Estimated by a model fitted to DFT

crystal & space group & system & method & E_bind (isolated defects minus complex) for (Al_Hf–Mn_Hf)³⁻ formed from Al_Hf⁻ + Mn_Hf²⁻ [eV] \\
\hline
monoclinic HfO₂ & P2₁/c & manganese-aluminum pair (Mn_Hf–Al_Hf) & ML-estimated HSE06 & -0.2 \\